# Learned estimates of DFT results (not first-principles results)

Q: What does ML-r2SCAN + SOC give for CaO₄Tl₂ (Pnma)?
A: The spin-splitting coefficient αCB is 0.0000 eV Å.

Task: estimate the ML-r2SCAN + SOC result for B₃GeLi (Pa3̄).
Answer: SOC-induced conduction-band spin splitting 0.0 meV